{"compound": "rhombohedral C₁₈H₆Mg₃O₁₂", "space_group": "R-3, No. 148", "method": "ML-r²SCAN+rVV10 shifted to the HSE06 gap", "Abbe coefficient": 20.5}
{"compound": "hexagonal Cu₃F₈Zn", "space_group": "P6₃mc, No. 186", "method": "ML-r²SCAN+U shifted to the HSE06 gap", "Abbe coefficient": 41.7}